# A fitted model's guesses for known or invented materials (not calculations)

With an ML model of a dielectric-dependent hybrid + SOC, we obtain for PbZr0.5Ge0.5O3/KNbO3 on KTaO3(001) (remark: this method failed a lab check) a barrier height for holes going from PbZr0.5Ge0.5O3 to KNbO3 of 0.71 eV.
Calculations on GeHg4Te5 [#4] with ML-r²SCAN+rVV10 yield a bulk modulus of 28.5 GPa.
Calculations on Pt(111) on Y2SiO5(−111) (X2 oxyorthosilicate structure) with ML-r²SCAN+rVV10 with HSE06 band edges yield an n-type Schottky barrier of 3.90 eV.
Calculations on C30H38F4O6S2 [#2] with ML-r²SCAN+rVV10 yield a hole effective mass of 13.0 m₀.